Learned estimates of DFT results for real and hypothetical materials (not simulated directly):

compound & space group & theory & product of electrical resistivity ρ and carrier mean free path λ [×10⁻¹⁶ Ω m²] \\
\hline
Ba6Sr4Sb3Pd4 & R-3m & ML-r²SCAN+rVV10 & 74 \\
Ac$_{5}$Sc$_{3}$S$_{8}$ & R$\bar{3}$m, No. 166 & ML-r²SCAN & 16 \\
BaZnSi & P63/mmc & ML-r²SCAN & 59 \\
Sr$_{2}$Pd$_{2}$Ru$_{2}$As$_{3}$ & I$\bar{4}$m2, No. 119 & ML-r²SCAN & 24 \\